These calculated values have been blurred a little, so none is exact

Formula & Symmetry & Case & Functional & Remark & Result \\
\hline
ordered Hf$_{0.5}$Zr$_{0.5}$O$_{2}$ & Pc, #7 & aluminum-lanthanum pair (Al$_{\mathrm{Zr}}$–La$_{\mathrm{Hf}}$), an ordered alloy & approximate HSE06 & the host may rearrange around Al_Zr–La_Hf(+2); the host may rearrange around Al_Zr(+1); the host may rearrange around La_Hf(+1) & binding energy E$_{b}$ ((Al$_{\mathrm{Zr}}$–La$_{\mathrm{Hf}}$)$^{••}$ from Al$_{\mathrm{Zr}}^{•}$ + La$_{\mathrm{Hf}}^{•}$, isolated defects minus complex) 1.36 eV \\
corundum (Al$_{2}$O$_{3}$) & - & calcium-vacancy pair (Ca$_{\mathrm{Al}}$–Vac$_{\mathrm{Al}}$) & approximate HSE06 & Ca_Al–v_Al(+2) can rearrange into a lower defect; the host may rearrange around Ca_Al–v_Al(+2); Ca_Al–v_Al can rearrange into a lower defect; v_Al(+2) can rearrange into a lower defect; the host may rearrange around v_Al(+2); v_Al can rearrange into a lower defect & binding energy E$_{b}$ ((Ca$_{\mathrm{Al}}$–Vac$_{\mathrm{Al}}$)$^{••}$ from Ca$_{\mathrm{Al}}^{×}$ + Vac$_{\mathrm{Al}}^{••}$, isolated defects minus complex) 1.72 eV \\
baddeleyite-type HfO$_{2}$ & - & sulfur-tantalum pair (S$_{\mathrm{O}}$–Ta$_{\mathrm{Hf}}$) & approximate HSE06 & the host may rearrange around S_O–Ta_Hf(+7); S_O–Ta_Hf(+7) may not be converged; the host may rearrange around S_O(+6); S_O(+6) may not be converged; a level of S_O–Ta_Hf may be missing & binding energy E$_{b}$ ((S$_{\mathrm{O}}$–Ta$_{\mathrm{Hf}}$)$^{•••••••}$ from S$_{\mathrm{O}}^{••••••}$ + Ta$_{\mathrm{Hf}}^{•}$, isolated defects minus complex) -1.26 eV \\
quartz (SiO$_{2}$) & P3$_{2}$21, #154 & boron-phosphorus pair (B$_{\mathrm{Si}}$–P$_{\mathrm{Si}}$) & approximate HSE06 & the host may rearrange around B_Si–P_Si(-2) & binding energy E$_{b}$ ((B$_{\mathrm{Si}}$–P$_{\mathrm{Si}}$)′′ from B$_{\mathrm{Si}}$′ + P$_{\mathrm{Si}}$′, isolated defects minus complex) -0.46 eV \\